Estimates for ideal, clean interfaces

formula	functional	remark	work of separation [J/m²]
I-42d AgAlS2(103) on F-43m GaAs(110)	ML-r²SCAN+rVV10	-	0.7
cubic Co2MnAl(100)/cubic Ca3SnO(110)	ML-r²SCAN+rVV10	this method failed a lab check: work of separation	1.5
P63/mmc NbSe2(0001) on I4/mcm Nb5Ge3(110)	ML-r²SCAN+rVV10	-	2
hexagonal YCu5(10-10)/tetragonal CsAgO(101)	ML-r²SCAN+rVV10	this method failed a lab check: work of separation	0.9
P6/mmm YGa2(11-20) on P-3m1 Ge2Sb2Te5(0001)	ML-r²SCAN+rVV10	this method failed a lab check: work of separation	1
cubic VFeSb(100)/tetragonal Pb2ZrTiO6(110) [perovskite (100)]	ML-r²SCAN+rVV10	-	1.6
cubic Pd(100)/cubic ZrRu(100)	ML-r²SCAN+rVV10	-	5.3
hexagonal NbAu2(10-10)/orthorhombic PtF4(010)	ML-r²SCAN+rVV10	this method failed a lab check: work of separation	5.3
hexagonal LaCu2(10-11)/orthorhombic Ca2SiO4(100)	ML-r²SCAN+rVV10	this method failed a lab check: work of separation	1.1
hexagonal MoTe2(0001)/orthorhombic OsP2(010)	ML-r²SCAN+rVV10	-	0.4
tetragonal Pb2ZrTiO6(100) [perovskite (110)]/orthorhombic SrHfO3(001)	ML-r²SCAN+rVV10	-	2.7
rhombohedral Ni3C(01-12)/orthorhombic TlI(010)	ML-r²SCAN+rVV10	this method failed a lab check: work of separation	1.6
tetragonal YSi2(103)/orthorhombic InSbS3(001)	ML-r²SCAN+rVV10	this method failed a lab check: work of separation	0.7
hexagonal CoSn(0001)/hexagonal Ti3AlC2(0001)	ML-r²SCAN+rVV10	-	4.9
Sb(0001)/Ta2O5(110) (B-type pentoxide structure) interface	ML-r²SCAN+rVV10	this method failed a lab check: a work of adhesion's change between two substrates	0.4
cubic YMg(110)/tetragonal SnO2(100)	ML-r²SCAN+rVV10	this method failed a lab check: work of separation	4.9
hexagonal Ti2InN(0001)/cubic LaNi2(111)	ML-r²SCAN+rVV10	-	3.1
orthorhombic Hf3AlN(021)/hexagonal Hf(10-10)	ML-r²SCAN+rVV10	-	4.7
cubic Cu(100)/cubic LaH2(111)	ML-r²SCAN+rVV10	-	1.9
cubic Fe(100)/hexagonal InGaO3(0001)	ML-r²SCAN+rVV10	this method failed a lab check: work of separation	1.9
monoclinic Cu2SnS3(010)/cubic BeTe(110)	ML-r²SCAN+rVV10	-	1.3
Pd(111) on Na2O(110) (antifluorite structure)	ML-r²SCAN+rVV10	this method failed a lab check: a work of adhesion's change between two substrates	1.2
orthorhombic ScSi(010)/trigonal PtSe2(0001)	ML-r²SCAN+rVV10	-	1.3
P-62m TaN(11-20) on I4/mcm Ta2B(001)	ML-r²SCAN+rVV10	-	4.8